crystal; space group; theory; lowest plasmon energy ħω_pl [eV]
Ba2SrGa; P4/mmm, tetragonal; ML-r²SCAN; 8
Au3Zn2In2; C2/m, monoclinic; ML-r²SCAN; 10
ScRh2Li; P21/c, monoclinic; ML-r²SCAN; 11
ZnIn2SrSn; Imm2; ML-r²SCAN; 11
Zr2PtAl3; P63/mmc, hexagonal; ML-r²SCAN; 18
Hf9Ga6B13; C2/m, monoclinic; ML-r²SCAN; 20
RbPt4Ga4; I4/m, tetragonal; ML-r²SCAN; 12
Zn2Rh4Ir2B; I4/mmm, tetragonal; ML-r²SCAN; 20